Surrogate-model predictions

{"compound": "zinc-blende GaAs", "system": "complex of a Sn atom occupying a Ga site and substitutional Zr on the Ga sublattice", "method": "ML-predicted HSE06", "charge-conserving binding energy for Sn_Ga(+1) + Zr_Ga(+1) → Sn_Ga–Zr_Ga(+2) [eV]": -0.27}
{"compound": "w-AlN", "system": "interstitial Na atom directly beside a single Ga atom replacing Al", "method": "ML-estimated HSE06", "reaction energy gain for Ga_Al(0) + Na_i(+1) → Ga_Al–Na_i(+1) [eV]": 0.09}
{"compound": "bulk 2H-WSe2", "system": "Nb_W-C_i pair", "method": "estimated HSE06", "neutral-state association energy [eV]": 1.68}
{"compound": "tetragonal SrTiO3", "system": "Al_Ti-Cl_O pair", "method": "ML-HSE06", "binding energy (positive if they attract) (Al_Ti(0) + Cl_O(+1) → Al_Ti–Cl_O(+1)) [eV]": 0.32}
{"compound": "cubic diamond (C)", "system": "nearest-neighbor pair of S in place of one C atom and a Lu_C substitution", "method": "estimated HSE06", "binding energy when E_F lies at the conduction band's bottom [eV]": 1.51}
{"compound": "2H-WS2", "space_group": "P63/mmc", "system": "single Sb atom replacing W as a nearest neighbour of substitutional Sn on the W site", "method": "estimated HSE06", "binding energy (positive if they attract) (between neutral defects) [eV]": -0.08}
{"compound": "monoclinic ZrO2", "system": "Zr vacancy beside a vacant O site", "method": "estimated HSE06", "stabilization energy of the pair in v_O(+2) + v_Zr(0) → v_O–v_Zr(+2) [eV]": 1.03}
{"compound": "bromellite (BeO)", "system": "La on Be's site next to Si on O's site", "method": "surrogate HSE06", "reaction energy gain for La_Be(+1) + Si_O(+1) → La_Be–Si_O(+2) [eV]": 1.37}
{"compound": "monoclinic HfO2", "system": "1NN complex of Be substituting for Hf with N occupying one O site", "method": "ML-estimated HSE06", "equilibrium binding energy at mid-gap [eV]": -0.58}
{"compound": "α-Al2O3", "system": "Sc at an Al site paired with substitutional Ti on the Al sublattice", "method": "ML-estimated HSE06", "binding energy (positive if they attract) (Sc_Al(-1) + Ti_Al(-1) → Sc_Al–Ti_Al(-2)) [eV]": 0.41}
{"compound": "fluorite CaF2", "system": "B on Ca's site next to a vacancy of F", "method": "surrogate HSE06", "binding energy of the pair in charge state +3 [eV]": -0.24}
{"compound": "hafnon, HfSiO4", "system": "Mg atom occupying a Hf site paired with a F_i interstitial", "method": "ML-estimated HSE06", "binding energy evaluated at the conduction band's bottom [eV]": -0.73}
{"compound": "3C-SiC", "space_group": "F-43m", "system": "palladium atom occupying a silicon site next to interstitial hydrogen", "method": "ML-predicted HSE06", "fixed-charge binding energy for Pd_Si(0) + H_i(+1) → Pd_Si–H_i(+1) [eV]": 0.99}
{"compound": "bixbyite In2O3", "system": "Na occupying one In site in the first coordination shell of substitutional Ge on the In site", "method": "ML-estimated HSE06", "neutral-state association energy [eV]": 2.61}
{"compound": "β-Ga2O3", "system": "single Cu atom replacing Ga and the As-on-Ga substitution side by side", "method": "estimated HSE06", "binding energy at E_F = mid-gap [eV]": 1.14}
{"compound": "α-quartz SiO2", "system": "single Cu interstitial next to Fe at an interstitial site", "method": "estimated HSE06", "binding energy (positive if they attract) (Fermi level at mid-gap) [eV]": 0.01}
{"compound": "rutile SnO2", "space_group": "P42/mnm", "system": "substitutional Sc on the Sn sublattice beside Sb at a Sn site", "method": "ML-HSE06", "pair binding energy at total charge +1 [eV]": 0.24}
{"compound": "zinc-blende InP", "system": "extra C atom between lattice sites in the first coordination shell of Mg on the In sublattice", "method": "ML-HSE06", "binding energy (positive if they attract) (between neutral defects) [eV]": 1.46}
{"compound": "sphalerite ZnSe", "system": "F on Se's site next to Sb on Zn's site", "method": "ML-estimated HSE06", "binding energy (attraction positive) for F_Se(+1) + Sb_Zn(+1) → F_Se–Sb_Zn(+2) [eV]": 0.14}
{"compound": "c-BN", "system": "F on N's site next to Si on B's site", "method": "surrogate HSE06", "binding energy associated with F_N(-2) + Si_B(-1) → F_N–Si_B(-3) [eV]": 3.89}
{"compound": "orthorhombic Si2N2O", "system": "substitutional W on the Si site and Mn substituting for Si side by side", "method": "surrogate HSE06", "pair binding energy (Mn_Si(0) + W_Si(+1) → Mn_Si–W_Si(+1)) [eV]": 1.36}
{"compound": "cuprite Cu2O", "system": "single Ni interstitial and Y on the Cu sublattice on neighbouring sites", "method": "estimated HSE06", "equilibrium binding energy at mid-gap [eV]": 0.13}
{"compound": "tetragonal SnO", "system": "vacancy of O next to interstitial Co", "method": "ML-HSE06", "binding energy, neutral complex from neutral partners [eV]": 0.67}
{"compound": "zircon, ZrSiO4", "system": "In in place of one Si atom paired with a H_i interstitial", "method": "ML-predicted HSE06", "binding energy (positive if they attract) (In_Si(-1) + H_i(-1) → In_Si–H_i(-2)) [eV]": -0.03}